ML-r2SCAN with HSE06 band edges gives N at the S position in ordered ZnSe0.875S0.125 (space group F-43m) (remark: further charges may be stable) an acceptor level (−/0) above E_v of 0.09 eV. ML-r²SCAN gives MgLu2SO7 (space group Cmcm) a valence-band hole effective mass of 2.26 m_0. ML-r²SCAN gives CuLa8Ge5 (space group I-4) a B_0 of 51.1 GPa. ML-r²SCAN gives HgAgPd2(010) surface (space group Amm2) an electron work function of 4.55 eV. ML-r2SCAN+rVV10 with HSE06 band edges predicts that Fe at the vanadium position in VAg3Se3S (space group R3m) (remark: further charges may be stable) has an acceptor level (−/0) above E_v of 0.50 eV. ML-r2SCAN+U and HSE06 predicts that Nb2ZnSr6O12 (space group F222) has an electronic contribution to the dielectric constant of 3.80. ML-r²SCAN predicts that NiCoSrSi2 (space group I-4m2) has an estimated band gap of 0.00 eV. ML-HSE06+SOC gives the InP/Zn0.75Cd0.25Se0.25Te0.75 interface on a (001) Zn0.4375Cd0.5625Se substrate (remark: this method failed a lab check) a band offset VBM(InP) − VBM(Zn0.75Cd0.25Se0.25Te0.75) of -0.41 eV.